Machine-learning estimates, not calculations

surrogate DFT-HSE06 run on monoclinic zirconia, pair made of substitutional Ge on the Zr site and substitutional In on the Zr site finished: complex binding energy (Ge_{Zr} (q = 0) + In_{Zr} (q = -1) -> (Ge_{Zr}-In_{Zr}) (q = -1), positive means attraction) = 0.2 eV
surrogate DFT-HSE06 run on bixbyite indium oxide in Ia3̄, pair made of substitutional Hf on the In site and Fe at an interstitial site (remark: shallow levels aren't counted) finished: (+2/+1) charge transition level above the VBM = 2.14 eV
ML-predicted DFT-r2SCAN run on carbon in Fd3̄m, V_{C}-mediated Br_{C} diffusion, diamond-cubic, -1 charge state finished: migration barrier = 8.8 eV
ML-estimated DFT-HSE06 run on diamond cubic silicon, pair made of Cu at an interstitial site and Na at an interstitial site finished: complex binding energy (Fermi level at the valence band maximum, positive means attraction) = -0.23 eV
ML-predicted DFT-HSE06 run on 2H-molybdenum disulfide, pair made of substitutional Ga on the Mo site and substitutional O on the S site finished: complex binding energy (Ga_{Mo} (q = 0) + O_{S} (q = 0) -> (Ga_{Mo}-O_{S}) (q = 0), positive means attraction) = 0.31 eV
surrogate DFT-r2SCAN run on yttrium fluoride in Pnma, interstitial Pd (Pdᵢ) diffusion, orthorhombic, neutral finished: migration barrier = 0.77 eV
ML-DFT-HSE06 run on anatase titanium dioxide, pair made of substitutional Ga on the Ti site and substitutional Sc on the Ti site finished: complex binding energy (Ga_{Ti} (q = 0) + Sc_{Ti} (q = 0) -> (Ga_{Ti}-Sc_{Ti}) (q = 0), positive means attraction) = 0.6 eV
ML-predicted DFT-HSE06 run on InGaZnO4 in P2/m, As on In's site next to Ba on In's site, an ordered alloy finished: complex binding energy (neutral pair from neutral constituents, positive means attraction) = 2.46 eV
ML-predicted DFT-HSE06 run on zinc-blende gallium antimonide in F4̄3m, pair made of substitutional Fe on the Ga site and substitutional P on the Sb site finished: complex binding energy (Fe_{Ga} (q = -1) + P_{Sb} (q = 0) -> (Fe_{Ga}-P_{Sb}) (q = -1), positive means attraction) = 0.19 eV
surrogate DFT-HSE06 run on wurtzite ZnO in P63mc, Ga on Zn's site next to interstitial N finished: complex binding energy (Fermi level in the middle of the gap, positive means attraction) = 0.34 eV
ML-DFT-HSE06 run on α-Al2O3 in R-3c, S on O's site next to Te on O's site (remark: shallow levels aren't counted) finished: (+5/+4) charge transition level above the VBM = 0.03 eV
ML-DFT-HSE06 run on ceria (CeO2) in Fm-3m, B on Ce's site next to N on O's site (remark: shallow levels aren't counted) finished: (+4/+3) charge transition level above the VBM = 1.55 eV
ML-predicted DFT-HSE06 run on alpha-gallium nitride, pair made of substitutional W on the Ga site and K at an interstitial site (remark: shallow levels aren't counted) finished: (+3/+2) charge transition level above the VBM = 1.38 eV
ML-DFT-HSE06 run on bromellite (beryllium oxide), pair made of substitutional Mg on the Be site and substitutional Ti on the Be site (remark: shallow levels aren't counted) finished: (-3/-4) charge transition level above the VBM = 9.5 eV
ML-DFT-HSE06 run on zinc-blende gallium phosphide, pair made of Cl at an interstitial site and Mn at an interstitial site finished: complex binding energy (Clᵢ (q = -1) + Mnᵢ (q = +1) -> (Clᵢ-Mnᵢ) (q = 0), positive means attraction) = 1.08 eV
ML-DFT-HSE06 run on zinc-blende indium phosphide, pair made of substitutional Ge on the In site and substitutional Li on the In site (remark: shallow levels aren't counted) finished: (0/-1) charge transition level above the VBM = 0.16 eV
ML-estimated DFT-r2SCAN run on disilicon dinitride oxide in Cmc2₁, interstitial Fe (Feᵢ) diffusion, orthorhombic, +1 charge state finished: migration barrier = 0.39 eV
surrogate DFT-HSE06 run on 2H-tungsten diselenide, pair made of substitutional Ta on the W site and substitutional Zr on the W site (remark: shallow levels aren't counted) finished: (-1/-2) charge transition level above the VBM = 0.61 eV
estimated DFT-HSE06 run on wurtzite aluminum nitride, pair made of substitutional As on the N site and substitutional Be on the Al site (remark: shallow levels aren't counted) finished: (+4/+3) charge transition level above the VBM = 0.25 eV
ML-predicted DFT-HSE06 run on magnesium oxide in Fm3̄m, pair made of substitutional Ag on the Mg site and substitutional Ca on the Mg site finished: complex binding energy (Fermi level in the middle of the gap, positive means attraction) = 0.07 eV
surrogate DFT-HSE06 run on rutile tin dioxide, pair made of substitutional Y on the Sn site and substitutional Zn on the Sn site finished: complex binding energy (Y_{Sn} (q = -1) + Zn_{Sn} (q = -1) -> (Y_{Sn}-Zn_{Sn}) (q = -2), positive means attraction) = 0.25 eV
surrogate DFT-HSE06 run on zinc-blende aluminum arsenide in F4̄3m, pair made of substitutional Si on the As site and Li at an interstitial site finished: complex binding energy (neutral pair from neutral constituents, positive means attraction) = 2.61 eV
surrogate DFT-HSE06 run on hafnium silicate in I4₁/amd, interstitial Se (Seᵢ) diffusion, zircon-type, -2 charge state finished: migration barrier = 0.54 eV
ML-estimated DFT-HSE06 run on hexagonal boron nitride, pair made of substitutional C on the B site and substitutional Ga on the N site finished: complex binding energy (neutral pair from neutral constituents, positive means attraction) = 3.15 eV